Values estimated by a neural network:

| Formula | Symmetry | Case | Method | Remark | Result |
|---|---|---|---|---|---|
| Ge<sub>3</sub>VO<sub>8</sub>F<sub>48</sub> | Imm2 | - | ML-HSE06 | - | estimated bandgap energy 2.43 eV |
| Er<sub>2</sub>Fe<sub>18</sub>SiB<sub>4</sub> | R-3m | - | ML-r²SCAN | - | G 86 GPa |
| BaZn<sub>2</sub>As<sub>2</sub>(10-10) | P-3m1 | from the bulk band edges | ML-HSE06 | - | VBM depth below vacuum 2.74 eV |
| TiZrO4 | Cm | Nb on Zr's site | ML-HSE06 | further charges may be stable | (+/0) defect level above the top of the valence band 3.66 eV |
| Nb<sub>6</sub>Mo<sub>5</sub>Zn(001) | Immm | - | ML-r²SCAN | - | work function φ 4.50 eV |
| Nb<sub>3</sub>Te<sub>4</sub>(10-10)/LaOBr(001) junction | - | - | ML-r²SCAN+rVV10 | this method failed a lab check | work of separation 0.37 J/m2 |
| vaterite-type ytterbium orthoborate | C2/c | - | ML-r²SCAN, without spin-orbit coupling, over all directions | - | effective mass of electrons 35 m0 |
| Ca<sub>0.5</sub>Pb<sub>0.5</sub>Zr<sub>0.75</sub>Ti<sub>0.25</sub>O<sub>3</sub>/KTaO<sub>3</sub> heterostructure (substrate: LaAlO<sub>3</sub>(001)) | - | - | an ML model of a dielectric-dependent hybrid with spin–orbit coupling | this method failed a lab check | E<sub>v</sub>(Ca<sub>0.5</sub>Pb<sub>0.5</sub>Zr<sub>0.75</sub>Ti<sub>0.25</sub>O<sub>3</sub>) - E<sub>v</sub>(KTaO<sub>3</sub>) 1.61 eV |
| Ti7Ce3O20 | Cmmm | C on O's site | an ML model of the study of a defect (r²SCAN, against HSE06's band edges) | further charges may be stable | E<sub>f</sub>(defect) at E<sub>F</sub> = (E<sub>V</sub> + E<sub>C</sub>)/2 for the most favorable chemical potentials 2.06 eV |
| Ba<sub>8</sub>Mo<sub>9</sub>As<sub>8</sub>Pt<sub>2</sub>O<sub>18</sub> | Cm | neutral V<sub>As</sub> center, As-rich | ML-r²SCAN | - | defect formation enthalpy ΔH<sub>f</sub> 2.17 eV |
| C<sub>19</sub>H<sub>18</sub>O<sub>3</sub> | P-1 | at 300 K | ML-r²SCAN | - | κ<sub>lat</sub> without phonon-isotope scattering 1.45 W/(m·K) |
| RbCuSb<sub>2</sub>S<sub>4</sub>·H<sub>2</sub>O | Pnma | - | ML-r²SCAN | - | effective mass (holes) 2.03 m0 |